Surrogate-model predictions

1. P41212 Ti5Si4(001) on Fm-3m CaSe(100): ML-estimated r²SCAN+rVV10 (remark: this method failed a lab check: work of separation) separation work 0.99 J/m2
2. VB2(10-12)/Ru(10-10) interface: ML-estimated r²SCAN+rVV10 separation work 4.89 J/m2